Estimates, from a fitted model

compound | ML-estimated enthalpy of formation [eV/atom]
Sr3PN = -1.03
cubic Rb2NaSbBr6 (Fm-3m, cubic) = -1.42
N5Fe = 0.56
CaAlCO4F = -2.96
YbTlF4 = -3.43
HBrO3 = -0.25
Sr3Ho4O9 = -3.61
Gd4Bi3 = -0.97